Compound & Space group & Functional & Resistivity times mean free path along best axis [×10⁻¹⁶ Ω m²] \\
\hline
Ir3PtGaGe3 & Pm & ML-DFT-r2SCAN & 8.4 \\
CrAl$_{14}$ & P4$_2$/mnm & ML-DFT-r2SCAN & 11.9 \\
Bi$_3$IrCo$_4$ & R-3m & ML-DFT-r2SCAN & 15.1 \\
BaLa$_{19}$Al$_3$Ru & C2/m & ML-DFT-r2SCAN & 27.3 \\
Sc$_3$Al$_3$Cu$_6$Ir$_{10}$Pb$_3$ & Pm & ML-DFT-r2SCAN & 12.4 \\
La$_5$Sn$_3$ & I4/mcm & ML-DFT-r2SCAN & 33.9 \\
LaGa$_4$B$_4$ & P4$_2$/n & ML-DFT-r2SCAN & 17.5 \\
ScAgAu4 & P4/mmm & ML-DFT-r2SCAN & 11.6 \\
ScFePtP$_2$ & I-4m2 & ML-DFT-r2SCAN & 18.9 \\
HfNi2Pt & P4/mmm & ML-DFT-r2SCAN & 40.9 \\
Zn$_6$Ga$_2$Bi & P-62m & ML-DFT-r2SCAN & 9.4 \\
Zr2CoZn & Amm2 & ML-DFT-r2SCAN & 17.2 \\
TiMn3Cu3Au3Se12 & Pmmm & ML-r2SCAN+rVV10 & 28.2 \\
Ba2PdPt4Ge3 & P-4m2 & ML-DFT-r2SCAN & 12.1 \\
Sr$_3$MgPt$_{20}$ & P-3m1 & ML-DFT-r2SCAN & 12.2 \\
MoAu$_4$Zn & C2/m & ML-DFT-r2SCAN & 11.3 \\
Y3Ag3Al & C2/m & ML-DFT-r2SCAN & 14.1 \\
Pd6PtAl2 & P-62m & ML-DFT-r2SCAN & 11.4 \\
Zr$_3$Mo$_2$Au & P4/mmm & ML-DFT-r2SCAN & 8.8 \\
SrAlO$_3$ & Pnma & ML-DFT-r2SCAN & 22.1 \\
Sr$_2$Sb$_3$AlMg$_4$ & P-4m2 & ML-DFT-r2SCAN & 22.3 \\
Sr18CuNi3Au2 & P4/mmm & ML-DFT-r2SCAN & 36.4 \\
GdNi5P2 & Immm & ML-DFT-r2SCAN & 12.5 \\
Y$_2$Ga$_2$Al & C2/m & ML-DFT-r2SCAN & 20.6 \\
Ti$_5$Ga$_{11}$ & P4mm & ML-DFT-r2SCAN & 16.3 \\
Mg5Ge & C2 & ML-DFT-r2SCAN & 13.0 \\
LaSbO & Imm2 & ML-DFT-r2SCAN & 18.5 \\
Zr2Os3Zn & P63/mmc & ML-DFT-r2SCAN & 12.5 \\
Ca$_2$CuGa$_7$ & P4mm & ML-DFT-r2SCAN & 14.9 \\
YTmV$_2$Cr$_2$B$_{12}$ & P4/mmm & ML-DFT-r2SCAN & 32.1 \\
LaSn3 & R-3m & ML-DFT-r2SCAN & 14.3 \\
VCrNiIr & Pmmm & ML-DFT-r2SCAN & 7.3 \\